Machine-learning estimates, not calculations

estimated hybrid DFT (HSE06) predicts that a vacancy of Al next to a vacancy of Al in α-Al2O3 (R-3c) (remark: shallow levels aren't counted) has a donor level (+/0) above Ev of 0.92 eV. ML-hybrid DFT (HSE06) predicts that a nickel–vacancy defect pair (Ni_{i}–V_{Hf}) in hafnium(IV) oxide (HfO2) (Pca21) has a pair binding energy (energy cost of separating the pair) for V_{Hf}⁴⁻ + Ni_{i}⁰ ⇌ (V_{Hf}-Ni_{i})⁴⁻ of 1.62 eV. ML-estimated hybrid DFT (HSE06) gives diffusion of silicon-site hafnium via silicon vacancies in carborundum (SiC) (F-43m) (3C, q = -2) a migration barrier of 3.9 eV. ML-estimated hybrid DFT (HSE06) gives an yttrium–germanium defect pair (Y_{Zr}–Ge_{Hf}) in ordered Hf0.5Zr0.5O2 (Pc) (compositionally ordered alloy) (remark: shallow levels aren't counted) an acceptor level (0/−) below Ec of 4.75 eV. ML-estimated hybrid DFT (HSE06) gives Mg on Si's site next to interstitial Fe in beta-Si3N4 (P63/m) a pair binding energy (energy cost of separating the pair) for Mg_{Si}²⁻ + Fe_{i}⁰ ⇌ (Mg_{Si}-Fe_{i})²⁻ of 0.45 eV. ML-estimated hybrid DFT (HSE06) predicts that a sodium–platinum defect pair (Na_{i}–Pt_{Ge}) in diamond-cubic germanium has a pair binding energy (energy cost of separating the pair) for n-type limit, EF = Ec of 0.71 eV. ML-hybrid DFT (HSE06) predicts that a vacancy–fluorine defect pair (V_{N}–F_{N}) in hexagonal gallium mononitride (remark: shallow levels aren't counted) has a donor level (+/0) below Ec of 0.22 eV. ML-hybrid DFT (HSE06) predicts that Al on Mg's site next to Ti on Mg's site in MgO (Fm-3m) has a pair binding energy (energy cost of separating the pair) for Al_{Mg}⁺ + Ti_{Mg}²⁺ ⇌ (Al_{Mg}-Ti_{Mg})³⁺ of -0.72 eV. surrogate hybrid DFT (HSE06) predicts that a vacancy of N next to interstitial Fe in wurtzite AlN (P63mc) has a pair binding energy (energy cost of separating the pair) for neutral pair from neutral constituents of 1.89 eV. estimated hybrid DFT (HSE06) predicts that Li on Si's site next to a vacancy of O in α-quartz SiO2 (P3221) (remark: shallow levels aren't counted) has a triple acceptor level (2−/3−) below Ec of 1.71 eV. ML-estimated hybrid DFT (HSE06) gives a zirconium–niobium defect pair (Zr_{i}–Nb_{Zr}) in monoclinic zirconium(IV) oxide a pair binding energy (energy cost of separating the pair) for EF = Ev + Eg/2 of -0.38 eV. ML-hybrid DFT (HSE06) gives an oxygen–tin defect pair (O_{i}–Sn_{Ge}) in zinc-blende Si0.5Ge0.5 (compositionally ordered alloy) a pair binding energy (energy cost of separating the pair) for neutral pair from neutral constituents of 0.02 eV.